Formula & Space group & System & Method & Remark & Result \\
\hline
ordered Cs$_{0.75}$Li$_{0.25}$Sn & Cmcm, #63 & evaluated at temperature T = 300 K & ML-r2SCAN & - & lattice thermal conductivity κ$_{l}$ in the absence of isotopic disorder 0.36 W/m·K \\
Ni1 O9 P2 Sn1 Zn1 & Pnma, #62 & - & ML-r²SCAN+U & - & enthalpy of formation -2.12 eV atom⁻¹ \\
Ra(O2)2 & P1 & - & ML-r²SCAN and HSE06 & - & high-frequency dielectric constant 2.83 \\
amorphous B51Zr27Pt22 oxynitride with 65% N & - & - & ML-r²SCAN with HSE06's shift & a learned potential made the glass; this method failed a lab check & estimated Tauc gap energy E$_{T}$ 3.02 eV \\
Co7 Ti6 & P$\bar{3}$m1, #164 & (10$\bar{1}$0)-oriented surface & ML-r2SCAN & - & work function Φ 3.86 eV \\
Bi2 Lu1 S6 Y1 & Aea2, #41 & - & ML-r2SCAN & without LO-TO splitting & maximum zone-center phonon frequency (no LO-TO splitting) 315 cm⁻¹ \\
Cu(Re) alloy at 500 K & - & - & ML-r2SCAN & - & ΔG$_{seg}$ (bulk → GB) -0.26 eV \\
O4 Sn1 Sr3 & I$\bar{4}$3m, #217 & - & ML-r2SCAN & - & enthalpy of formation -2.56 eV atom⁻¹ \\
lanthanum aluminate (10$\bar{1}$0) covered by cobalt(0001) & - & - & ML-r²SCAN+rVV10 & this method failed a lab check & W$_{sep}$ 1.17 J/m2 \\
HfOSe & P213 & - & ML-r2SCAN & - & G 62 GPa \\
Mg6Rh2Sb & P-31m & - & ML-r2SCAN & - & enthalpy of formation -0.36 eV atom⁻¹ \\
amorphous SiO$_{2}$/HfO$_{2}$ interface modified by an oxide layer of 75 at.% Ra and 25 at.% Ag on a cation basis & - & - & ML-r2SCAN & a learned potential made the glass; this method failed a lab check; the HfO2 is largely crystalline & V$_{th}$ shift -1.275 V \\